Learned estimates of DFT results for real and hypothetical materials (not calculations)

| crystal | space group | method | spectral width of the hyperbolic regime [eV] |
|---|---|---|---|
| yttrium nickel nitride YNiN | P42/mmc | ML-r²SCAN | 0.00 |
| barium cobalt gallium boride BaCo2Ga2B | P4/mmm | ML-r²SCAN | 0.00 |
| gold platinum antimonide Au4PtSb | P-1 | ML-r²SCAN | 0.00 |
| Co-Ni-Pt compound Co2NiPt5 | I4/mmm | ML-r²SCAN | 0.00 |